Surrogate-model predictions

formula	theory	remark	work of separation [J/m²]
SiC(110) (F-43m)/tetragonal Sr4P2O(101)	surrogate r²SCAN+rVV10	-	1.21
film of Sr(111) on MoSi-terminated Mo3Si(001)	surrogate r²SCAN+rVV10	this method has passed no lab check, and failed one on pairs that react	2.03
bcc Li(100)/rhombohedral Ga2O3(10-11)	surrogate r²SCAN+rVV10	this method failed a lab check: work of separation	3.18
tetragonal NbAs(001)/B2 YAg(110)	surrogate r²SCAN+rVV10	-	3.08
film of Pd(111) on polar orthorhombic hafnia-type HfO2(100)	surrogate r²SCAN+rVV10	this method failed a lab check: a work of adhesion's change between two substrates	1.32
cubic Ge(111)/tetragonal Bi2O2Se(112)	surrogate r²SCAN+rVV10	-	0.97
P-6m2 WC(11-20) on I41/amd Sn(110)	surrogate r²SCAN+rVV10	-	2.67
hexagonal LiPd(0001)/orthorhombic Si2N2O(100)	surrogate r²SCAN+rVV10	this method failed a lab check: work of separation	3.65
cubic PbTiO3(100)/tetragonal LaCuOSe(102)	surrogate r²SCAN+rVV10	-	1.48
tetragonal TiAl3(001)/orthorhombic YGe3(021)	surrogate r²SCAN+rVV10	-	2.66
Pm-3m TiIr3(100) on Fm-3m BaTe(100)	surrogate r²SCAN+rVV10	this method failed a lab check: work of separation	1.74
cubic TmAu(110)/hexagonal NbAu2(10-10)	surrogate r²SCAN+rVV10	-	3.38